Machine-learning estimates, not calculations

crystal, symmetry, system, theory, migration barrier [eV]
Ga₂O₃ (gallium(III) oxide), C2/m, "nickel diffusing interstitially, β-phase, charge state 0", ML-predicted DFT-HSE06, 0.34